Rough figures, taken from calculations and perturbed at random.

The approximate DFT (r2SCAN) value of the Em in the (1 0 0) plane (upper bound) for S migration by the vacancy mechanism in ZrO2 (P21/c, monoclinic, on O's site, paired with a vacancy of O, charge 0) (remark: In HSE06, in the smaller cell, the end of a hop relaxed to below the form that HSE06's barrier counts from, so that barrier may be too low by about 0.1 eV) is about 2.95 eV.
According to approximate hybrid DFT (HSE06), the change in band lineup (In0.5Al0.5As minus In0.5Ga0.5As) for B replacing Al, Ga or In at the interface of In0.5Al0.5As grown on (001) In0.5Ga0.5As (1.44×10¹⁴ per cm²) equals about 0.0 eV.
For migration of the Be interstitial in GaN (q = +2), the upper bound to the energy barrier for migration in three dimensions expected from approximate DFT (r2SCAN) is 1.7 eV.
System: a pair made of a substitutional Zr impurity at the Si site and a native O interstitial in α-quartz SiO2; functional: approximate hybrid DFT (HSE06); (0/1-) charge transition level above the VBM: about 2.97 eV.
Within approximate r2SCAN+rVV10 with HSE06 band edges, the VBM of phosphorene relative to Bi2Se3 for monolayer Bi2Se3 stacked on monolayer phosphorene (remark: unreliable, as it has next to no gap; this method failed a lab check: barrier for holes) comes to 0.65 eV.
For reference, the approximate DFT (r2SCAN) energy of segregation from the silicon interior to the interface for N incorporated on Ge or Si sites at the boundary between the Ge layer and the underlying Si(001) (1.69×10¹⁴ per cm²) (remark: another sort of site lies lower) is -0.08 eV.
